Surrogate-model predictions

sphalerite ZnSe, complex of a Be atom at an interstitial site and a Cr_i interstitial
functional: ML-estimated HSE06
remark: shallow levels aren't counted
location of ε(+2/0) above the valence band edge: 1.97 eV

diamond cubic Si [Fd-3m], N_i-Ni_i pair
functional: ML-HSE06
binding energy (positive if they attract) (N_i(-1) + Ni_i(0) → N_i–Ni_i(-1)): 0.86 eV

TiO2, Br on interstitial sites [+3], rutile
functional: estimated r2SCAN
migration barrier: 1.17 eV

4H-SiC, Zn on C's site next to interstitial Na
functional: ML-HSE06
stabilization energy of the pair in Zn_C(0) + Na_i(+1) → Zn_C–Na_i(+1): 0.69 eV

SiO2 [P3221], Nb on interstitial sites [+5], α-quartz
functional: surrogate r2SCAN
migration barrier: 1.17 eV

α-Al2O3, As on the O sublattice paired with Ga occupying one Al site at nearest-neighbour distance
functional: ML-HSE06
binding energy with pair and constituents neutral: 0.34 eV

wurtzite GaN [P63mc], complex of hafnium substituting for gallium and a gallium vacancy
functional: ML-HSE06
energy released by the reaction Hf_Ga(+1) + v_Ga(-3) → Hf_Ga–v_Ga(-2): 1.88 eV

polar orthorhombic HfO2 [Pca21], Ca on Hf's site next to Ti on Hf's site
functional: estimated HSE06
binding energy of the complex formed via Ca_Hf(-2) + Ti_Hf(-2) → Ca_Hf–Ti_Hf(-4): -0.56 eV